(021) TiNb2N surface [C2221] by ML-DFT (r2SCAN) → surface energy 2.58 J/m^2
ML GaTe/Pb(110) by ML-r2SCAN+rVV10 → energy per unit area to separate the interface into unrelaxed slabs 0.32 J/m^2